Machine-learning estimates, not calculations

formula; functional; remark; result
Fm-3m Au(100) on P6/mmm TiB2(10-12); ML-r²SCAN+rVV10; -; interface separation energy 3.28 J/m²
Y₃Ge₅(001) covered by Nb₃B₂(100); ML-r²SCAN+rVV10; -; interface separation energy 3.4 J/m²
P63/mmc Hf(10-11) on R3m GeTe(11-20); ML-r²SCAN+rVV10; this method failed a lab check: work of separation; interface separation energy 2.56 J/m²
P63/mmc Ti3AlC2(0001) on P4/nmm BiOF(001); ML-r²SCAN+rVV10; this method failed a lab check: work of separation; interface separation energy 2.79 J/m²
BaMg₂Bi₂(101̄1) covered by ZrRu(110); ML-r²SCAN+rVV10; this method failed a lab check: work of separation; interface separation energy 1.65 J/m²
Sr(111) in contact with S-terminated Ti₂SC(0001); ML-r²SCAN+rVV10; this method has passed no lab check, and failed one on pairs that react; work of interfacial separation per unit area 2.36 J/m²
Fm-3m NbN(100) on Fm-3m Au(111); ML-r²SCAN+rVV10; -; interface separation energy 1.73 J/m²
ScB₁₂(110) covered by Na(110); ML-r²SCAN+rVV10; -; interface separation energy 1.68 J/m²